Machine-learning estimates, not calculations

| Crystal | Functional | Remark | Work of separation [J/m²] |
|---|---|---|---|
| Pm-3n Nb3Sn(110) on P-1 HfZrO4(001) [baddeleyite (001)] | ML-r²SCAN+rVV10 | this method failed a lab check: work of separation | 2.41 |
| PrMg₂ (110) (Fd3̄m) with an Y₂C (101̄4) (R3̄m) overlayer | ML-r²SCAN+rVV10 | - | 1.57 |
| PtSi (100) (Pnma) with an Ag₃Sn (001) (Pmmn) overlayer | ML-r²SCAN+rVV10 | - | 1.99 |
| PbSe (100) (Fm3̄m) with a LaPd₃ (100) (Pm3̄m) overlayer | ML-r²SCAN+rVV10 | this method failed a lab check: work of separation | 1.71 |
| I41/amd BaCu2O2(100) on P-3m1 Er2O2Se(0001) | ML-r²SCAN+rVV10 | - | 0.9 |
| I41/amd ThCl4(001) on Pm-3m RbGeI3(110) | ML-r²SCAN+rVV10 | - | 0.2 |
| Pd₄Se (001) (P4̄2₁c) with a LaTe (100) (Fm3̄m) overlayer | ML-r²SCAN+rVV10 | - | 2.75 |
| Co₂MnSi (111) (Fm3̄m) with a Pd (100) (Fm3̄m) overlayer | ML-r²SCAN+rVV10 | - | 4.36 |
| LaN (100) (Fm3̄m) with a SiGe (110) (F4̄3m) overlayer | ML-r²SCAN+rVV10 | - | 1.33 |
| Y(0001) on Zr-ended ZrB2(0001) (aluminium diboride structure) | ML-r²SCAN+rVV10 | this method has passed no lab check, and failed one on pairs that react | 2.95 |
| BaZnF₄ (010) (Cmc2₁) with a MgTe₂ (110) (Pa3̄) overlayer | ML-r²SCAN+rVV10 | - | 0.4 |
| Ru (0001) (P6₃/mmc) with a Ni₃C (101̄4) (R3̄c) overlayer | ML-r²SCAN+rVV10 | - | 4.36 |
| Rh (001) on B-terminated TaB₂ (0001) (aluminium diboride structure) | ML-r²SCAN+rVV10 | this method has passed no lab check, and failed one on pairs that react | 4.89 |
| Pm-3n Mo3Ge(100) on Cmc21 MoP2(010) | ML-r²SCAN+rVV10 | - | 3.06 |
| Fd-3m PrPt2(100) on Fd-3m NdPt2(100) | ML-r²SCAN+rVV10 | - | 4.05 |
| ScPdSb (100) (F4̄3m) with a Nb₂B₃ (010) (Cmcm) overlayer | ML-r²SCAN+rVV10 | this method failed a lab check: work of separation | 2.55 |